Machine-learning estimates for possibly hypothetical materials:

| Compound | Symmetry | System | Method | Remark | Result |
|---|---|---|---|---|---|
| ZrTiGa3 | Pnma | - | ML-DFT-r2SCAN | - | predicted band gap 0.00 eV |
| BaMg2Hg9 intermetallic | I4_1/amd, tetragonal | - | ML-DFT-r2SCAN | - | plasma frequency 3.73 eV |
| Mo3Ge on ZnO(10-10) | - | - | ML-DFT-r2SCAN | - | interface energy 1.58 J/m² |
| Al-Zr-Hf-Y-O-N glass (cation ratio Al:Zr:Hf:Y = 55:25:14:6, N/(N+O) = 0.22) | - | - | ML-r2SCAN with HSE06's shift | a learned potential made the glass; this method failed a lab check | predicted Tauc gap 4.09 eV |
| La5AgSn3 intermetallic | P6_3/mcm, hexagonal | - | ML-DFT-r2SCAN | - | energy of formation -0.75 eV per atom |
| radium nickel boride RaNiB | C2/m, monoclinic | - | ML-DFT-r2SCAN | - | energy of formation -0.13 eV per atom |
| ZrRu5Ga4 intermetallic | P4/mmm, tetragonal | - | ML-DFT-r2SCAN | - | predicted band gap 0.00 eV |
| VN (100)–single-layer SnS interface | - | - | ML-r2SCAN+rVV10 with HSE06 band edges | this method failed a lab check | electron barrier 0.60 eV |
| KLi3SiO4(100) surface | I4/m, tetragonal | - | ML-DFT-r2SCAN | - | surface energy 0.80 J/m² |
| Zn0.1875Cd0.8125S/Al0.4375Ga0.5625As0.5Sb0.5 heterostructure grown on InP(001) | - | - | ML-HSE06+SOC | this method failed a lab check | electron barrier from the first layer into the second 0.83 eV |
| Sn11RuO24 | Pmmm | temperature: 300 | ML-DFT-r2SCAN | - | mean lattice thermal conductivity with one isotope of each element at 300 K by the Boltzmann equation in r2SCAN 34 W/(m K) |
| In0.5625Ga0.4375As/MgS0.625Se0.1875Te0.1875 heterostructure grown on InP(110) | - | - | ML-HSE06+SOC | this method failed a lab check | electron barrier from the first layer into the second 1.07 eV |
| Ni15SiB16 | Cm, monoclinic | - | ML-DFT-r2SCAN | - | bulk modulus 255 GPa |
| Cu2InBSe4 | P4_122, tetragonal | - | ML-r2SCAN+rVV10 | - | mean lattice thermal conductivity with one isotope of each element at 300 K by the Boltzmann equation in r2SCAN 1.74 W/(m K) |
| Li24Th3AlAsSe21 | P1 | - | ML-DFT-r2SCAN | - | electronic permittivity by r2SCAN 5.00 |
| GaAs/Al0.5625Ga0.4375As0.3125P0.6875 heterostructure grown on GaAs(110) | - | - | ML-HSE06+SOC | this method failed a lab check | hole barrier from the first layer into the second 0.54 eV |